Surrogate-model predictions

According to ML-predicted r2SCAN+rVV10, Sr3Ti2O7 (001) on a rhombohedral BaTiO3 (11-20) substrate has a work of separation of 0.76 J/m².